Estimates, from a fitted model

# ML-estimated electron effective mass m_e* [free electron masses]; ML-estimated thermal conductivity λ [W/(m K)]; ML-estimated bulk modulus [GPa]; ML-estimated hardness [GPa]; ML-estimated formation enthalpy [eV per atom]
Sn0.02Pb0.98F2 = 0.8 1.03 60 1.30 -2.3
AlAs0.94P0.06 = 0.38 33.3 75 5.9 -0.61
Ba0.08Cd1.37In1.1Sn0.45O4 = 0.21 3.38 160 6.6 -1.7
SrBrI = 0.52 0.74 25 0.466 -2.2
Rb2MoCr3O12 = 5.5 1.68 25 2.71 -1.9
KCuInGa2O6 = 2.2 3.50 110 7.0 -1.9
YNaC2O6 = 1.9 2.69 69 3.03 -2.4
Cs2Se2 = 0.8 0.69 14 0.63 -1.1
KHg0.8Zn0.2Sb = 0.059 0.91 25 1.28 -0.38
As0.2P0.8 = 0.30 11.0 30 4.51 -0.04
CoAgBr3 = 10 0.69 20 0.86 -0.63
K2HfMo3O12 (Cc, No. 9) = 2.2 1.93 32 3.00 -2.4
GaBi2As3 = 0.14 1.28 49 2.06 -0.10
SrGe2S5 = 1.0 1.36 35 2.38 -1.0
cadmium nitride = 0.048 6.5 110 3.73 0.25
Ga5AgSe8 (Fd-3m, No. 227) = 0.16 1.72 44 2.78 -0.68